compound  space group  system  method  remark  result
orthorhombic Ba<sub>9</sub>HfAl<sub>8</sub>Pd<sub>8</sub>  Ibam, No. 72  -  ML-DFT (r2SCAN)  -  shear modulus G 12.4 GPa
tetragonal MgSiAs<sub>2</sub> (101)/tetragonal Ba<sub>3</sub>SiO<sub>5</sub> (001) stack  -  -  ML-r2SCAN+rVV10 with HSE06 band edges  -  valence band offset ΔE<sub>v</sub> (positive if lower in Ba<sub>3</sub>SiO<sub>5</sub>) 0.85 eV
TiCuSn  Pm  -  ML-DFT (r2SCAN)  -  shear modulus G 54 GPa
non-crystalline silicon-arsenic-sulfur (9 at.% Si, 30 at.% As and 61 at.% S)  -  -  ML-r2SCAN+D3  a learned potential made the glass  predicted E<sub>gap</sub> (excl. tail states) 2.30 eV
ZnO/Al<sub>x</sub>Ga<sub>1−x</sub>N (x = 0.1875), strained to Al<sub>0.125</sub>Ga<sub>0.875</sub>N (0001)  -  -  ML-HSE06 with spin–orbit coupling  this method failed a lab check  conduction band offset ΔE<sub>c</sub> (positive if lower in ZnO) 0.58 eV
P3S4  R-3  (10-11) surface  an ML model of the study of adsorption in HSE06+D4 (starting from r2SCAN's structures)  -  H adsorption energy (HSE06+D4) 0.34 eV
non-crystalline La-Ta-O (cation ratio La:Ta = 52:48)  -  -  ML-r2SCAN+rVV10  a learned potential made the glass  elastic modulus 85 GPa
GaAs<sub>1−x</sub>Sb<sub>x</sub> (x = 0.6875)/Al<sub>x</sub>Ga<sub>1−x</sub>Sb (x = 0.75), strained to InAs (001)  -  -  ML-HSE06 with spin–orbit coupling  this method failed a lab check  valence band offset ΔE<sub>v</sub> (positive if lower in Al<sub>0.75</sub>Ga<sub>0.25</sub>Sb) 0.25 eV
ScRu deposited on AlGaN<sub>2</sub> (000-1)  -  -  ML-DFT (r2SCAN)  -  interface energy per unit area 0.77 J m⁻²
amorphous Y38Al34B14Si14 oxide  -  -  ML-r2SCAN+rVV10  a learned potential made the glass  volumetric mass density 3.81 g cm⁻³
non-crystalline TeSe<sub>3</sub>  -  -  ML-r2SCAN+D3  a learned potential made the glass  ΔE<sub>f</sub> 0.09 eV/atom
tetragonal Pd<sub>2</sub>Zn<sub>2</sub>In(201) slab  P4/mbm, No. 127  -  ML-DFT (r2SCAN)  -  vacuum work function 4.47 eV